Estimated by a model fitted to DFT

ML-r2SCAN+rVV10 gives P-3m1 BaMg2P2(0001) on Pm-3m TlBr(110) a work of interfacial separation of 0.65 J/m^2.